These calculated values have been blurred a little, so none is exact

Within approximate HSE06, the As_Si-Ge_Si pair in Si-I is found to have a binding energy, neutral complex from neutral partners of 0.25 eV. Interstitial O next to interstitial O in crystalline InGaZnO4, with Ga and Zn ordered in rows was studied in approximate HSE06, where its transition level above valence band (0/-2) equals 2.77 eV. Within approximate HSE06, interstitial Mn with charge +3 in rutile TiO2 (unpaired electrons: 4) is found to have a hopping barrier for long-range diffusion (along [0 0 1]) of 0.32 eV. The nearest-neighbour configuration of the H_i defect and Mg occupying one Hf site in HfZrO4 (Pc) (an ordered alloy) was studied in approximate HSE06 (remark: the host may rearrange around Mg_Hf(0)), where its charge-neutral pair binding energy equals 5.17 eV. The Ba-on-Hf substitution with Lu occupying one Hf site as its nearest neighbour in m-HfO2 was studied in approximate HSE06, where its pair binding energy for a Fermi level at the conduction band's bottom equals 0.27 eV. La_int [+3] in fluorite CaF2 was studied in approximate HSE06, where its rate-limiting migration barrier (in all three dimensions) equals 3.36 eV. One C atom in place of a host Si atom next to Zr occupying one Si site in alpha-quartz SiO2 was studied in approximate HSE06, where its binding energy (positive if they attract) (C_Si(0) + Zr_Si(0) → C_Si–Zr_Si(0)) equals 0.69 eV. Mg on the Sc site in cubic Sc2O3 (Ia-3) was studied in approximate HSE06, where its location of ε(0/-1) above the valence band edge equals 0.68 eV. The B_Si-V_Si pair in 4H-SiC (P63mc) was studied in approximate HSE06 (remark: B_Si–v_Si(0) can rearrange into a lower defect; B_Si–v_Si can rearrange into a lower defect), where its ε(0/-1) referenced to the valence band edge equals 0.9 eV. Substitutional As on the Ge site and Si occupying one Ge site side by side in rutile GeO2 was studied in approximate HSE06, where its binding energy (positive if they attract) (Fermi level at mid-gap) equals 0.1 eV. Sn migration by the interstitial mechanism in ZrSiO4 (I41/amd) (zircon-type, charge 0) was studied in approximate r2SCAN, where its energy barrier for diffusion (excluding formation) (along [0 0 1]) equals 0.23 eV. A complex of substitutional Ca on the Zr sublattice and substitutional N on the O sublattice in monoclinic ZrO2 was studied in approximate HSE06, where its stabilization energy of the pair in Ca_Zr(-2) + N_O(-1) → Ca_Zr–N_O(-3) equals -0.7 eV.